These notes report only estimates from a machine-learned model of what the named methods would give, not calculations or measurements. Some random noise has been added.

If you need the relaxed separation energy per unit area for a film of Nb(110) on tetragonal zirconia-type HfO2(101) with 7.4 atoms/nm² of H at the interface (remark: not checked against measurements), ML-estimated r2SCAN gives 1.2 J/m².
For a film of Au(111) on rock salt-type NbC(110) with a sheet density of 1.0e15 N atoms per cm² at the interface (remark: this method has passed no lab check, and failed one on pairs that react), the film-substrate work of separation (including relaxation, with the impurity remaining on the surface where it is more stable) expected from ML-estimated r2SCAN+rVV10 is 0.35 J/m2.
For Na(110)/Sc2O3(110) (bixbyite structure) with 8.8 atoms of Cl per square nanometre between film and substrate (remark: this method failed a lab check: a work of adhesion's change between two substrates), the relaxed separation work (lower of the values for leaving the impurity on the film or on the substrate) expected from ML-estimated r2SCAN+rVV10 is 0.8 J/m2.
In ML-estimated r2SCAN, the impurity-modified work of separation associated with Nb(110) on polar orthorhombic hafnia-type HfO2(210) with 7.9 Cl atoms per square nanometre where the two meet (remark: not checked against measurements) is 0.32 J/m².
For the relaxed separation work for a film of Au(111) on TiN(001) (rock salt structure) with 0.83 ML of C at the interface (remark: this method has passed no lab check, and failed one on pairs that react), the ML-estimated r2SCAN+rVV10 value is about 1.1 J/m².
